Estimated by a model fitted to DFT

* monoclinic ZrO2, P substituting for Zr paired with the N_O substitutional defect at nearest-neighbour distance: ML-estimated HSE06 (remark: shallow levels aren't counted) depth of the +5/+4 level below the CBM 4.17 eV
* zinc-blende GaP [F-43m], Te at a site normally held by P and Sn on the Ga sublattice on neighbouring sites: ML-HSE06 (remark: shallow levels aren't counted) energy of the +2/0 transition above the valence band top 2.06 eV
* cubic diamond (C), Si on the C site paired with a N atom at an interstitial site: surrogate HSE06 binding energy for all-neutral constituents 0.29 eV
* diamond cubic Si [Fd-3m], Co_i defect paired with As at a site normally held by Si at nearest-neighbour distance: estimated HSE06 binding energy (positive if they attract) (As_Si(+1) + Co_i(0) + e⁻ → As_Si–Co_i(0)) 0.22 eV
* α-BeO, As_O-V_O complex: ML-estimated HSE06 (remark: shallow levels aren't counted) +2/+1 ionization level above the VBM 2.06 eV
* ZnO, interstitial Fe in the +3 charge state, wurtzite: ML-r2SCAN migration energy 0.82 eV
* Y2O3 [Ia-3], Ge(i)(+2), bixbyite: surrogate r2SCAN rate-limiting migration barrier 1.52 eV
* rhombohedral LaAlO3 [R-3c], As_La-O_La complex: ML-estimated HSE06 (remark: shallow levels aren't counted) ε(-5/-6) referenced to the valence band edge 4.95 eV
* SiGe, ordered as zinc blende (the real alloy is random), N interstitial beside Sn in place of one Ge atom: ML-predicted HSE06 (remark: shallow levels aren't counted) ε(0/-1) measured down from the conduction band edge 0.48 eV
* ZnS [F-43m], Re on interstitial sites in the +2 charge state, zinc-blende: estimated r2SCAN migration barrier 1.18 eV
* α-quartz SiO2, complex of interstitial Li and a Li interstitial: ML-HSE06 (remark: shallow levels aren't counted) position of the +2/0 level above the VBM 4.97 eV
* monoclinic HfO2, complex of Ba replacing a Hf atom and Fe replacing a Hf atom: ML-predicted HSE06 binding energy of the 0 complex 1.2 eV